Estimated by a model fitted to DFT

formula & theory & remark & result \\
\hline
P63/mcm Sc5Ge3(10-10) on P63/mcm Zr5Si3(10-11) & ML-estimated r2SCAN+rVV10 & - & work of separation (WoS) 3 J m-2 \\
V3Ge (100) [Pm-3n]/germanium dioxide (10-11) [P3121] interface & ML-estimated r2SCAN+rVV10 & this method failed a lab check: work of separation & work of separation (WoS) 2.87 J m-2 \\
rhodium (111) [Fm-3m]/lanthanum indate (110) [Pnma] interface & ML-estimated r2SCAN+rVV10 & this method failed a lab check: work of separation & work of separation (WoS) 1.52 J m-2 \\
film of cerium (001) on La-terminated lanthanum oxyorthosilicate (010) (X1 oxyorthosilicate structure) & ML-estimated r2SCAN+rVV10 & this method failed a lab check: a work of adhesion's change between two substrates & interfacial cleavage energy 1.45 J m-2 \\
potassium lanthanum sulfide (0001) [R-3m]/Y3TaO7 (110) [C2221] interface & ML-estimated r2SCAN+rVV10 & - & work of separation (WoS) 0.35 J m-2 \\
Ti3InN (100) [Pm-3m]/hafnium tritelluride (001) [P21/m] interface & ML-estimated r2SCAN+rVV10 & - & work of separation (WoS) 1.85 J m-2 \\
PaAs (100) [Fm-3m]/dirhodium phosphide (110) [Fm-3m] interface & ML-estimated r2SCAN+rVV10 & - & work of separation (WoS) 2.71 J m-2 \\
tungsten monoboride (112) [I41/amd]/cesium hydride (100) [Fm-3m] interface & ML-estimated r2SCAN+rVV10 & this method failed a lab check: work of separation & work of separation (WoS) 1.43 J m-2 \\
ScPd3 (100) [Pm-3m]/Ag3Sn (100) [Pmmn] interface & ML-estimated r2SCAN+rVV10 & - & work of separation (WoS) 2.67 J m-2 \\
I4/mmm Hf3Te2(001) on I41/amd CaCrO4(101) & ML-estimated r2SCAN+rVV10 & this method failed a lab check: work of separation & work of separation (WoS) 0.33 J m-2 \\
rhodium (111) [Fm-3m]/Ca3SiO (001) [Pnma] interface & ML-estimated r2SCAN+rVV10 & this method failed a lab check: work of separation & work of separation (WoS) 2.14 J m-2 \\
TmAu (100) [Pm-3m]/KSmS2 (0001) [R-3m] interface & ML-estimated r2SCAN+rVV10 & this method failed a lab check: work of separation & work of separation (WoS) 0.44 J m-2 \\
film of AgMg (110) on molybdenum dioxide (−101) (tugarinovite structure) & ML-estimated r2SCAN+rVV10 & this method has passed no lab check, and failed one on pairs that react & interfacial cleavage energy 1.76 J m-2 \\
P213 FeSi(110) on I-42m Cu2CdSiTe4(103) & ML-estimated r2SCAN+rVV10 & - & work of separation (WoS) 1.39 J m-2 \\
Ru(0001) on TiAl-ended Ti3AlC(001) (antiperovskite structure) & ML-estimated r2SCAN+rVV10 & this method has passed no lab check, and failed one on pairs that react & interfacial cleavage energy 4.38 J m-2 \\
dititanium nitride (110) [P42/mnm]/molybdenum dioxide (10-1) [P21/c] interface & ML-estimated r2SCAN+rVV10 & - & work of separation (WoS) 3.58 J m-2 \\